Approximate values: calculated results with some random noise added.

For the charge-state transition level (0/-1) under the CBM of the complex formed by C on the N site and C on the N site in wurtzite aluminum nitride, approximate HSE06 hybrid DFT yields about 4.1 eV.
When a Σ5(310) grain boundary in W with N in hole 1 is treated with approximate r²SCAN (Ansatz, on a learned potential's structure, mesh ang: 32), the E_seg per defect is about -1.99 eV.
Within approximate HSE06 hybrid DFT, the pair binding energy (O_C× + V_C′ → (O_C–V_C)′, positive if bound) for O on C's site next to a vacancy of C in 4H-SiC (P63mc) comes to about 2.4 eV.
The predicted E(solute at interface) − E(solute in bulk GaAs) for Bi in place of As at the interface of In0.25Ga0.75As on GaAs(001) (1.56×10¹⁴ per cm²), using approximate HSE06 hybrid DFT, is -0.03 eV.
For a system consisting of a Σ9(221) CSL boundary in Mo with S inserted interstitially at site 2, the approximate r2SCAN meta-GGA E_seg per defect is -2.86 eV.
The pair binding energy (neutral pair from neutral constituents, positive if bound) that approximate HSE06 hybrid DFT assigns to the complex formed by a native Si interstitial and a substitutional Pt impurity in diamond cubic silicon (Fd-3m, no. 227) (remark: Pt_Si–Si_i(0) has rearranged away from the named sites) is 3.55 eV.
